{"formula": "Al2ScGe", "sg": "P4/mmm", "xc": "ML-r²SCAN", "estimated band gap Eg [eV]": 0.00}
{"formula": "Al5Co3Rh2Au2", "sg": "P-6m2", "xc": "ML-r²SCAN", "estimated band gap Eg [eV]": 0.00}
{"formula": "Cs4Zn2HgTe7", "sg": "P-421m", "xc": "ML-r2SCAN+rVV10", "estimated band gap Eg [eV]": 0.86}
{"formula": "HfPdGa", "sg": "P-62m", "xc": "ML-r²SCAN", "estimated band gap Eg [eV]": 0.00}